Mo2O11P2 (Pnma, #62), interstitial lithium (Li_i) / ML-DD-RSH-CAM (remark: further charges may be stable) / (0/+1) donor level above the valence band: 4.46 eV
Ni2P2Rb (I4/mmm, #139), (100) facet / ML-r2SCAN meta-GGA / E_surf: 0.57 J/m^2
amorphous aluminum yttrium niobium oxide (Y/(Al+Y+Nb) = 0.29, Nb/(Al+Y+Nb) = 0.25) / ML-r²SCAN+rVV10 (remark: a learned potential made the glass) / mass density (ρ): 4.37 g/cm³
Co6GaTa (P4/mmm, #123), (001) facet / ML-RPBE / ΔE_ads(CH3) at the RPBE level: 0.61 eV
La2YGe6Ru6 (Cc) / ML-r2SCAN meta-GGA / modulus of rigidity (G): 66 GPa
AlNdO3 (Pnma, #62), (100) facet, from the bulk band edges / ML-r²SCAN+U (remark: 4f levels left out) / ionization energy: 6.96 eV
HfN(001) (rock salt structure)/Pt(111) interface / ML-r²SCAN+rVV10 (remark: this method failed a lab check) / work of separation W_sep: 4.50 J/m^2
amorphous Ta38Si31Al26Sr5 oxide / ML-HSE06 hybrid DFT (remark: a learned potential made the glass) / estimated E_g including tail states: 4.97 eV
NiSi2/GaN(0001) stack / ML-r²SCAN with HSE06 band edges (remark: this method failed a lab check) / electron barrier height: 0.53 eV
a-In–Ba–As–Te (19 at.% In, 10 at.% Ba, 35 at.% As and 36 at.% Te) / ML-r²SCAN+rVV10 (remark: a learned potential made the glass) / E-modulus: 26.7 GPa
Ni–Ta–Al–P metallic glass (68 at.% Ni, 18 at.% Ta, 8 at.% Al and 6 at.% P) / ML-r2SCAN meta-GGA (remark: a learned potential made the glass; the modulus is about 15% above a fully relaxed glass's) / E-modulus: 141 GPa
a-SiCN (atomic ratio Si:C:N = 67:13:20, mass density 2.398 g cm⁻³) / ML-r²SCAN+rVV10 (remark: a learned potential made the glass) / formation energy: -0.11 eV per atom
GaMg4Sc5 (P4/mmm, #123) / ML-r2SCAN meta-GGA / formation energy: -0.17 eV per atom
Fe12GaSc15Zn2 (P4/mmm, #123) / ML-r2SCAN meta-GGA / compression modulus: 80 GPa
film of SiO2(001) [P41212] on cubic BaS(100) / ML-r²SCAN+rVV10 with HSE06 band edges / valence band step from BaS to SiO2: -2.77 eV
a-Zr-Ti-O (cation ratio Zr:Ti = 83:17) / ML-r²SCAN+rVV10 (remark: a learned potential made the glass) / E-modulus: 139 GPa